Ta2VO3(AsO4)3(100) (P-1, no. 2)
functional: ML-DFT-r2SCAN
surface energy σ: 0.70 J/m²

Pm-3m HoRh(100) on I41/amd ScPO4(100)
functional: ML-r2SCAN+rVV10 with HSE06 band edges
remark: this method failed a lab check; 4f levels left out
n-SBH: 1.59 eV